Within ML-r2SCAN meta-GGA, NiPt2Zr2 in Immm, #71 is found to have a 11 component of the elastic stiffness tensor in Voigt notation of 268 GPa.